Machine-learning estimates for possibly hypothetical materials (not calculations)

yttrium fluoride (space group P6₃/m), Ti_F / ML-DFT-HSE06 (remark: further charges may be stable) / (0/1−) CTL above the VBM: 7.26 eV